* CaNiP4O12 in C2/c, No. 15, at T = 300 K: ML-r2SCAN+U isotopically pure lattice thermal conductivity 1.55 W/(m K)
* ordered SnTe0.2Se0.8 in P4mm, No. 99, (100) surface: ML-r2SCAN+rVV10 surface energy 0.31 J/m²
* monoclinic CuAl(11-2) contact to cubic SrTiO3(100): ML-r2SCAN+rVV10 with HSE06 band edges (remark: this method failed a lab check) electron barrier 0.20 eV
* PbTiO3/Ba0.5Sr0.5TiO3 on SrTiO3(001): an ML model of a dielectric-dependent hybrid + spin-orbit coupling (remark: this method failed a lab check) electron barrier from the first layer into the second 0.02 eV
* K5S2I in P42/ncm: ML-r2SCAN+rVV10 (remark: without LO-TO splitting) top optical phonon 231 cm⁻¹
* CaIrRhC2 in Imm2: ML-r²SCAN energy of formation -0.18 eV per atom
* SiCaON glass (25.6 at.% Si, 13.2 at.% Ca, 55.1 at.% O and 6.1 at.% N): ML-r2SCAN+rVV10 (remark: a learned potential made the glass) formation energy -2.92 eV/atom
* ordered Ba0.75Ca0.25F2 in I4/mmm, No. 139: ML-HSE predicted band gap 8.63 eV
* InGaSb2 with an a-Ge0.5Ta0.5O1.37N0.59 overlayer: ML-r2SCAN with hybrid band edges (remark: a learned potential made the glass; this method failed a lab check) electron barrier 1.80 eV
* Rh3IrZn in C2/m, No. 12, single Rh ↔ Ir site swap, charge: 0: ML-r²SCAN energy to exchange two nearby atoms -0.22 eV
* Ni(111) bonded to MoSi2(110): ML-r2SCAN+rVV10 (remark: this method failed a lab check) work of separation 4.52 J/m²
* rhombohedral RbHoS2(0001) with a cubic BeS(110) overlayer: ML-r2SCAN+rVV10 with HSE06 band edges (remark: 4f levels left out) valence offset (film less substrate) -3.42 eV
* Sr4HfTiO8 in Pbam, No. 55, (041) surface: ML-r²SCAN ionization potential 4.34 eV
* Sc6Ta3BiSb3Te8 in Pnnm, No. 58: ML-HSE predicted band gap 0.00 eV
* RbSrSb in P4/nmm, No. 129: ML-r2SCAN and r2SCAN+rVV10 static permittivity 10.1
* HoTiAu in Pnma, No. 62, (201) surface: ML-r²SCAN work function 3.46 eV
* RuP4 in P-1, P vacancy: ML-HSE (remark: further charges may be stable) transition level above valence band (+1/0) 0.76 eV
* yttrium silicon aluminum oxide glass (Si/(Y+Si+Al) = 0.35, Al/(Y+Si+Al) = 0.3): ML-r²SCAN (remark: a learned potential made the glass) predicted gap with tail states 4.54 eV
* Se-Sb-Ge glass (26 at.% Sb and 16 at.% Ge, balance Se): ML-r²SCAN (remark: a learned potential made the glass) static dielectric constant 16.8
* Pd in Al at 400 K: ML-r²SCAN free energy of segregation to grain boundaries -0.40 eV
* Te-Ge glass (47 at.% Ge, balance Te): an ML model of a learned potential density 5.46 g/cm³
* zirconium (Zr) in P6/mmm, No. 191, dilute-limit Si incorporation: ML-r²SCAN heat of solution from its element -0.95 eV
* InSbS3 in Pnma, No. 62, nitrogen-for-sulfur substitution, at the allowed chemical potentials that minimize its formation energy: ML-r2SCAN+rVV10 with HSE06 band edges (remark: further charges may be stable) formation energy with Fermi level in mid gap 2.39 eV
* hexagonal AuSn(10-11) contact to trigonal GeO2(10-10), coincidence cell 3: ML-r2SCAN+rVV10 with HSE06 band edges (remark: this method failed a lab check) electron barrier 1.92 eV
* Sc3AsS3 in I4132, neutral S vacancy, S-rich: ML-r²SCAN defect formation energy 3.90 eV
* CdS0.375Se0.5625Te0.0625/GaAs0.75P0.125Sb0.125 heterostructure, (001) orientation, at the in-plane lattice constant of InP: ML-HSE06 + spin-orbit coupling (remark: this method failed a lab check) hole barrier from the first layer into the second -0.97 eV
* AgTa2S4 in P63/mmc, No. 194: ML-r2SCAN+D4 bulk modulus 73 GPa
* interface between largely disordered Cd and a-Al2O3: ML-r²SCAN (remark: a learned potential made the glass) unrelaxed work of separation 0.56 J/m²
* Ag2CdGeS2Se2 in C2, No. 5, fluorine-for-sulfur substitution, at the allowed chemical potentials that minimize its formation energy: ML-r2SCAN+rVV10 with HSE06 band edges (remark: further charges may be stable) formation energy with Fermi level in mid gap 1.02 eV
* Pd5CuZn3 in I4mm, No. 107: ML-r²SCAN bulk modulus 165 GPa
* Hf2RuPdBi2 in I-42d, No. 122, (102) surface: ML-r2SCAN+rVV10 surface energy 1.69 J/m²
* Nd2Cu4AgGa3 in P-4m2, No. 115: ML-r²SCAN plasma frequency 4.58 eV